Machine-learning estimates, not calculations

Crystal & Method & Remark & W$_{sep}$ [J m-2] \\
\hline
Co$_{2}$AlSi$_{2}$(0001) on top of neodymium oxide (0001) & ML-estimated r2SCAN+rVV10 & this method failed a lab check: work of separation & 1.73 \\
gallium(010)/scandium disilicate (110) & ML-estimated r2SCAN+rVV10 & this method failed a lab check: a work of adhesion's change between two substrates & 0.55 \\
lithium zinc phosphide (110) on top of strontium fluoride (110) & ML-estimated r2SCAN+rVV10 & - & 1.03 \\
Pm-3m TmIn3(100) on P6/mmm TaB2(10-12) & ML-estimated r2SCAN+rVV10 & - & 3.14 \\
Mo$_{3}$Ga(100) on top of tin diselenide (0001) & ML-estimated r2SCAN+rVV10 & this method failed a lab check: work of separation & 3.05 \\
Pt$_{3}$Si(11$\bar{1}$) on top of tin niobate (100) & ML-estimated r2SCAN+rVV10 & this method failed a lab check: work of separation & 1.25 \\
monoclinic molybdenum dioxide (010) on top of Bi$_{2}$MoO$_{6}$(120) & ML-estimated r2SCAN+rVV10 & this method failed a lab check: work of separation & 1.71 \\
lithium fluoride (100) on top of NaMgAs(001) & ML-estimated r2SCAN+rVV10 & - & 0.35 \\
Nb$_{5}$Se$_{4}$(110) on top of nickel(100) & ML-estimated r2SCAN+rVV10 & - & 2.51 \\
Fddd TiSi2(001) on P-3m1 MgI2(0001) & ML-estimated r2SCAN+rVV10 & this method failed a lab check: work of separation & 0.34 \\
Ti$_{5}$Si$_{4}$(001) on top of potassium hexachloroplatinate (100) & ML-estimated r2SCAN+rVV10 & this method failed a lab check: work of separation & 1.83 \\
zinc chloride (110) on top of terbium vanadate (110) & ML-estimated r2SCAN+rVV10 & - & 0.86 \\
Pnma TiSi(210) on Pm-3m TmIn3(100) & ML-estimated r2SCAN+rVV10 & - & 2.04 \\
aluminum phosphide (100) on top of sodium lutetium sulfide (10$\bar{1}$4) & ML-estimated r2SCAN+rVV10 & - & 1.11 \\
Pnma HfSi(001) on I41md TaAs(103) & ML-estimated r2SCAN+rVV10 & - & 2.1 \\
Ba$_{2}$Bi$_{2}$O$_{5}$(10$\bar{1}$) on top of yttrium disilicate (110) & ML-estimated r2SCAN+rVV10 & - & 0.86 \\
rock-salt niobium nitride (100) on top of CdZnTe$_{2}$(001) [zincblende (100)] & ML-estimated r2SCAN+rVV10 & this method failed a lab check: work of separation & 0.95 \\
YZn(100) on top of copper gallium sulfide (110) & ML-estimated r2SCAN+rVV10 & this method failed a lab check: work of separation & 2.3 \\
HoRh(110) on top of zirconium germanate (001) & ML-estimated r2SCAN+rVV10 & this method failed a lab check: work of separation & 2.37 \\
zirconium monosulfide (001) on top of hafnium monosilicide (001) & ML-estimated r2SCAN+rVV10 & - & 1.49 \\
Co$_{2}$FeAl(110) on top of copper indium sulfide (101) & ML-estimated r2SCAN+rVV10 & this method failed a lab check: work of separation & 1.76 \\
LaNi$_{2}$(111) on top of Pt$_{2}$Si$_{3}$(0001) & ML-estimated r2SCAN+rVV10 & - & 2.76 \\
tantalum diboride (10$\bar{1}$2) on top of copper monotelluride (001) & ML-estimated r2SCAN+rVV10 & - & 1.5 \\
SrTl(110) on top of rubidium sulfide (110) & ML-estimated r2SCAN+rVV10 & this method failed a lab check: work of separation & 0.79 \\